# Learned estimates of DFT results for real and hypothetical materials

Q: What does ML-r2SCAN+rVV10 give for amorphous indium tungsten tantalum oxide (In0.6W0.23Ta0.17O2.015) (remark: a learned potential made the glass)?
A: The formation energy per atom is -2.18 eV/atom.

Q: What does ML-r2SCAN+rVV10 give for a-HfSiON (22.7 at.% Hf, 11.2 at.% Si, 62.8 at.% O and 3.3 at.% N) (remark: a learned potential made the glass)?
A: The formation energy per atom is -3.34 eV/atom.

Task: estimate the ML-r2SCAN result for Fe-Si-W metallic glass (15 at.% Si and 8 at.% W, balance Fe) (remark: a learned potential made the glass).
Answer: formation energy per atom 0.06 eV/atom

Q: What does ML-r2SCAN+rVV10 give for amorphous Ta54Si33Al13 oxide (remark: a learned potential made the glass)?
A: The formation energy per atom is -3.01 eV/atom.

Q: What does ML-r2SCAN+rVV10 give for amorphous aluminum lanthanum titanium oxide (Al0.49La0.28Ti0.23O1.615) (remark: a learned potential made the glass)?
A: The formation energy per atom is -3.43 eV/atom.

Task: estimate the ML-r2SCAN+rVV10 result for amorphous Al41In33Ga26 oxide (remark: a learned potential made the glass).
Answer: formation energy per atom -2.41 eV/atom

Q: What does ML-r2SCAN+rVV10 give for a-SiLaON (33.9 at.% Si, 3 at.% La, 44.8 at.% O and 18.3 at.% N) (remark: a learned potential made the glass)?
A: The formation energy per atom is -2.40 eV/atom.

Q: What does ML-r2SCAN+rVV10 give for amorphous boron silicon phosphorus oxide (B0.44Si0.39P0.17O1.865) (remark: a learned potential made the glass)?
A: The formation energy per atom is -2.65 eV/atom.

Q: What does ML-r2SCAN+rVV10 give for amorphous Si78Ti13Al9 oxide (remark: a learned potential made the glass)?
A: The formation energy per atom is -3.01 eV/atom.

Task: estimate the ML-r2SCAN+rVV10 result for amorphous lead titanium oxide (Pb0.92Ti0.08O1.08) (remark: a learned potential made the glass).
Answer: formation energy per atom -1.43 eV/atom

Q: What does ML-r2SCAN+rVV10 give for amorphous Ta23Si29S21Te27 (remark: a learned potential made the glass)?
A: The formation energy per atom is -0.34 eV/atom.

Task: estimate the ML-r2SCAN+rVV10 result for a-SiBSrON (27 at.% Si, 6.1 at.% B, 2.9 at.% Sr, 60.2 at.% O and 3.8 at.% N) (remark: a learned potential made the glass).
Answer: formation energy per atom -2.79 eV/atom

Q: What does ML-r2SCAN+rVV10 give for amorphous Ta75Zr11Sr8Te6 oxide (remark: a learned potential made the glass)?
A: The formation energy per atom is -3.03 eV/atom.

Task: estimate the ML-r2SCAN+rVV10 result for a-Se-Te-Ga (28 at.% Te and 18 at.% Ga, balance Se) (remark: a learned potential made the glass).
Answer: formation energy per atom -0.21 eV/atom

Q: What does ML-r2SCAN give for Fe-Mo-Nb-Si metallic glass (13 at.% Mo, 9 at.% Nb and 9 at.% Si, balance Fe) (remark: a learned potential made the glass)?
A: The formation energy per atom is 0.10 eV/atom.

Q: What does ML-r2SCAN+rVV10 give for amorphous Ti74Si14Mo6Ta6 oxide (remark: a learned potential made the glass)?
A: The formation energy per atom is -3.16 eV/atom.

Task: estimate the ML-r2SCAN+rVV10 result for a-Ge-Se-S (30 at.% Se and 22 at.% S, balance Ge) (remark: a learned potential made the glass).
Answer: formation energy per atom -0.14 eV/atom

Q: What does ML-r2SCAN+rVV10 give for a-SiYAlON (29.9 at.% Si, 6 at.% Y, 4 at.% Al, 30.6 at.% O and 29.4 at.% N) (remark: a learned potential made the glass)?
A: The formation energy per atom is -2.13 eV/atom.

Q: What does ML-r2SCAN+rVV10 give for a-H-Hf-C-N (19 at.% Hf, 15 at.% C and 9 at.% N, balance H, 2.229 g/cc) (remark: a learned potential made the glass)?
A: The formation energy per atom is -0.53 eV/atom.

Q: What does ML-r2SCAN give for a-Se-P-Ta (14 at.% P and 6 at.% Ta, balance Se) (remark: a learned potential made the glass)?
A: The formation energy per atom is -0.07 eV/atom.

Task: estimate the ML-r2SCAN+rVV10 result for a-Sb-S-Ge-Se (32 at.% S, 14 at.% Ge and 10 at.% Se, balance Sb) (remark: a learned potential made the glass).
Answer: formation energy per atom -0.09 eV/atom

Task: estimate the ML-r2SCAN+rVV10 result for a-Si0.238C0.762:H (16 at.% H, 2.221 g/cc) (remark: a learned potential made the glass).
Answer: formation energy per atom 0.38 eV/atom

Q: What does ML-r2SCAN+rVV10 give for a-Te-Bi-As (7 at.% Bi and 5 at.% As, balance Te) (remark: a learned potential made the glass)?
A: The formation energy per atom is 0.09 eV/atom.

Task: estimate the ML-r2SCAN+rVV10 result for amorphous titanium zinc indium tin oxide (Ti0.36Zn0.23In0.21Sn0.2O1.665) (remark: a learned potential made the glass).
Answer: formation energy per atom -2.36 eV/atom